Estimates, from a fitted model

# ML-estimated electron effective mass [m_e]
YCd3Ge3P7 0.211
AlSe 0.52
Rb2CoAg14P6Se24 0.431
AgBr0.3I0.7 0.237
orthorhombic PtBr4 (No. 61) 1.72
Sc1.1Cd1.45Si0.09Sn0.36O4 0.374
IBr3 2.08
K3Li2Mg2BAs4 0.397
Pb0.59Sn0.41Se 0.056
YAs2 0.436
CuSnO3 2.93
Be9Sn6N14 0.338
K2Cd2InSb3 0.151
ZnIr2S4 0.448
MnRh2Se4 0.69
Cd1.15In1.615Sc0.085Sn0.15O4 0.228
Cd0.46Zn0.69In1.7Sn0.15S4 0.209
GaMnS2 0.88
Bi2PbO4 0.61
Zn0.19Cd0.81Te 0.099
Rb3As2Cl9 0.64
K3ZrNb3O11 0.69
Mn3PClO4 1.24
Pb0.98Eu0.02Te 0.057